Machine-learning estimates for materials that may not exist (not first-principles results):

With ML-r2SCAN shifted to the HSE06 gap, we obtain for Ba2Cu3B3WN2O8 (space group #12) a lowest photon energy with direct absorption coefficient α_dir ≥ 1 μm⁻¹ of 2.5 eV.
With ML-r2SCAN meta-GGA, we obtain for La2Pr5Y5Zn4Ge4 (space group #115) a small-sphere absorption in water over the 400–700 nm range of 17 μm²/μm³.
Calculations on KRb2Zn5At5 (space group #12) with ML-r2SCAN+rVV10 yield a formation energy with SOC of -0.6 eV/atom.
With ML-r2SCAN meta-GGA, we obtain for ZrTaGa4 (space group #47) a longitudinal wave speed cL of 5.0 km/s.
Calculations on Sr2MnZn2In4Si (space group #6) with ML-r2SCAN meta-GGA yield a formation energy with SOC of -0.3 eV/atom.
Calculations on Dy3WO6(LaO3) (space group #173) with ML-r2SCAN meta-GGA yield a maximum ωLO(Γ) of 828 cm⁻¹.
With ML-r2SCAN+rVV10, we obtain for K2AtI (space group #156) a formation energy with SOC of -1.5 eV/atom.
With ML-r2SCAN meta-GGA, we obtain for Sr2PbCl6 (space group #162) a r²SCAN bandgap excluding SOC of 4.7 eV.